Estimates from a network trained on simulations for materials that may not exist (not simulated directly).

Within ML-DFT-HSE06, a (010) slab of monoclinic Ag2Li2S4Zr [C2/m] (from the bulk band edges) is found to have an ionization potential (IP) of 5.58 eV.

Within ML-DFT-r2SCAN, the (010) surface of Sr3Mn2Mo2Se11 [P-1] is found to have a specific surface energy of 0.28 J m⁻².

monolayer indium monoselenide/nickel (100) was studied in ML-r2SCAN+rVV10 with HSE06 band edges (remark: this method failed a lab check), where its φ_Bn equals 0.58 eV.

Ba migration by the interstitial mechanism in Ba6NiAl [P3] (path: the easiest) was studied in ML-r2SCAN on a learned potential's paths, where its diffusion energy barrier equals 0.20 eV.

crystalline HfTi on amorphous HfO2 was studied in ML-DFT-r2SCAN (remark: a learned potential made the glass; this method failed a lab check), where its EWF equals 3.59 eV.

tetragonal IrOsTaZn [P42/mmc] was studied in ML-DFT-r2SCAN, where its estimated E_gap equals 0.00 eV.

rhombohedral CaGaSnTe2Y [R-3m] was studied in ML-r2SCAN+rVV10, where its estimated E_gap equals 0.00 eV.

Within ML-r2SCAN+rVV10, Fm-3m TaC(100) on Fm-3m BaTe(100) (remark: this method failed a lab check) is found to have a W_sep of 0.67 J m⁻².

the magnesium oxide (100)/sodium chloride (110) heterointerface was studied in ML-r2SCAN+rVV10 with HSE06 band edges, where its hole barrier from the film into the substrate equals 1.23 eV.

monoclinic CoCuPd6 [C2/m] was studied in ML-DFT-r2SCAN, where its ΔE_f equals -0.02 eV atom⁻¹.

Within ML-r2SCAN+rVV10, rhombohedral ordered Hg0.5Mg0.5Te [R3m] (remark: without LO-TO splitting) is found to have an ω_max(Γ) of 247 1/cm.

Within an ML model of a dielectric-dependent hybrid + spin-orbit coupling, the β-Al1.5In0.25Ga0.25O3/β-Al0.5In0.25Ga1.25O3 interface on a (010) β-Al1.25Ga0.75O3 substrate (remark: this method failed a lab check) is found to have a hole barrier from the first layer into the second layer of -0.32 eV.